## Cu₆HgSb₄ [P6̄m2, hexagonal]
ML-r2SCAN results
spin polarisation at Fermi level: 0 %